Calculated results with some random noise added

approximate HSE06 predicts that a vacancy on the Sn site in rutile SnO2 [P42/mnm] (remark: v_Sn(0) can rearrange into a lower defect; the host may rearrange around v_Sn(0); the host may rearrange around v_Sn(-1); v_Sn can rearrange into a lower defect) has a ε(0/-1) measured down from the conduction band edge of 0.92 eV.

approximate HSE06 gives an extra O atom between lattice sites in the first coordination shell of Au on the Si sublattice in diamond cubic Si [Fd-3m] a pair binding energy for a Fermi level at the valence band's top of 0.88 eV.

approximate HSE06 gives substitutional Si on the Ga sublattice next to a Zn atom occupying a Ga site in β-Ga2O3 a reaction energy gain for Si_Ga(+1) + Zn_Ga(0) → Si_Ga–Zn_Ga(+1) of 0.13 eV.

approximate HSE06 gives the Cr interstitial with charge 0 in litharge-type SnO (unpaired electrons: 2) (remark: At the lowest form or the saddle a carrier is only weakly bound, and spreads over much of the supercell; If the spin changes on the way, to 4 unpaired electrons, the barrier in r2SCAN in the smaller cell could be as low as 1.52 eV) a migration barrier (within the (0 0 1) plane) of 1.8 eV.

approximate HSE06 gives the N_O-N_O complex in monoclinic HfO2 (remark: N_O–N_O(+6) may not be converged) an association energy for N_O(+2) + N_O(+4) → N_O–N_O(+6) of 1.24 eV.

approximate HSE06 predicts that a complex of a Be_C substitution and tin on the carbon site in C [Fd-3m] has a transition level for +1/0 relative to the VBM of 0.21 eV.

approximate HSE06 gives a C_O substitution paired with a La atom occupying a Hf site in HfZrO4 [Pc] (an ordered alloy) (remark: the host may rearrange around C_O–La_Hf(+5); C_O–La_Hf(+5) may not be converged) a (+5/+1) level measured from the valence band maximum of 2.58 eV.

approximate HSE06 predicts that a nearest-neighbor pair of Si at a B site and a Mg atom occupying a B site in bulk hexagonal BN has a binding energy (positive if they attract) (between neutral defects) of 3.52 eV.

approximate HSE06 gives interstitial C, q = +2 in InGaAs2 (ordered zinc-blende) a migration energy (within the (0 0 1) plane) of 1.05 eV.

approximate HSE06 predicts that a vacancy of Mg next to a vacancy of Mg in B1 MgO has a -2/-3 level, VBM-referenced of 1.76 eV.

approximate HSE06 predicts that the nearest-neighbour configuration of the Y-on-Ge substitution and a single Si atom replacing Ge in α-quartz GeO2 [P3121] (remark: Si_Ge–Y_Ge can rearrange into a lower defect; the host may rearrange around Si_Ge–Y_Ge(+1); Y_Ge can rearrange into a lower defect; the host may rearrange around Y_Ge(+1)) has a fixed-charge binding energy for Si_Ge(0) + Y_Ge(+1) → Si_Ge–Y_Ge(+1) of 0.13 eV.

approximate HSE06 predicts that P at a C site paired with an extra, interstitial F atom in 4H-SiC [P63mc] (remark: P_C–F_i(+2) is lower with its parts further apart) has a charge-conserving binding energy for P_C(+1) + F_i(+1) → P_C–F_i(+2) of -0.65 eV.

approximate HSE06 gives a complex of the Zn vacancy and the Al_Zn substitutional defect at nearest-neighbour separation in zinc-blende ZnS (remark: the host may rearrange around Al_Zn–v_Zn(+1)) a E(+1/-1) − E_VBM of 0.44 eV.

approximate HSE06 predicts that a complex of a vacancy on the Zn site and a vacant Zn site in crystalline InGaZnO4, with Ga and Zn ordered in rows (remark: v_Zn–v_Zn(0) can rearrange into a lower defect; v_Zn–v_Zn can rearrange into a lower defect; the host may rearrange around v_Zn(+1); a lower state of v_Zn(+1) may be missing) has a binding energy of the pair in charge state 0 of 1.77 eV.

approximate HSE06 predicts that a nearest-neighbor pair of Zn substituting for Ga and a Ga atom occupying an As site in zinc-blende GaAs has a binding energy (positive if they attract) (Ga_As(-1) + Zn_Ga(-1) → Ga_As–Zn_Ga(-2)) of -0.13 eV.

approximate HSE06 predicts that the nearest-neighbour configuration of the O-on-N substitution and the Si-on-N substitution in beta-Si3N4 has a transition level below conduction band (-1/-2) of 1.33 eV.